# Surrogate-model predictions for real and hypothetical materials

[ML-r2SCAN+U] Ca2CuCoO6 in I4/m: interband ε_2 at 2 eV = 10.3